Surrogate-model predictions

compound & method & work of separation per unit area [J m-2] \\
\hline
AlB$_{2}$ (0001)/FeCo (110) junction & surrogate r2SCAN+rVV10 & 4.35 \\